Approximate values: calculated results with some random noise added.

At the approximate HSE06 level, the binding energy E_b for Fermi level at the conduction band minimum (> 0 is attractive) for palladium at a substitutional site adjacent to an interstitial hydrogen atom (Pd_Si–H_i) in Si is about 1.77 eV.
Within the approximate HSE06 approximation, the binding energy E_b for neutral defects (> 0 is attractive) for C on Si's site next to O on N's site in β-Si3N4 (P63/m) (remark: the host may rearrange around O_N(0)) takes the value 2.59 eV.
The approximate HSE06 number for the binding energy E_b for neutral defects (> 0 is attractive) of Al on Si's site next to B on C's site in 3C-SiC (F-43m) (remark: Al_Si(0) may not be converged) is about 0.93 eV.
The short answer is that the approximate r2SCAN+rVV10 with HSE06 band edges band offset CBM(SnSe2) − CBM(HfSeS) for a SnSe2/HfSeS heterobilayer is about -0.30 eV.
Our approximate r2SCAN+rVV10 with HSE06 band edges estimate of the band offset VBM(HfSe2) − VBM(PtTe2) for a PtTe2/HfSe2 heterobilayer (remark: unreliable, as it has next to no gap; this method failed a lab check: barrier for holes) is -1.07 eV.
Using approximate HSE06, we find that the binding energy E_b for neutral defects (> 0 is attractive) for arsenic substituting for silicon adjacent to tin substituting for silicon (As_Si–Sn_Si) in alpha-quartz SiO2 (P3_221) is 0.69 eV.
Turning to vacancy-assisted diffusion of substitutional cobalt on titanium sites in hcp Ti (remark: The search reached its limit of time before it had tried every likely hop, so a lower path is likelier than usual), the approximate r2SCAN diffusivity activation energy E_A amounts to 2.67 eV.
